Estimates, from a fitted model

For each compound: ML-estimated electron effective mass [m₀]; ML-estimated mean atomic volume [Å³]
Sr₅BaO₆ is 0.58, 17.68
Cd1.15In1.7Sn0.0375Si0.1125S4 is 0.201, 23.4
In₂S₂.₅₅Se₀.₄₅ (R3̄m, #166) is 0.205, 23.3
CsHgO is 0.52, 28.3
Zn₂S (Pn3̄m, #224) is 0.263, 18.95
HfMo₃O₈ is 2.56, 11.20
AgGa₅S₈ is 0.262, 21.5
InBr2 is 0.65, 34.9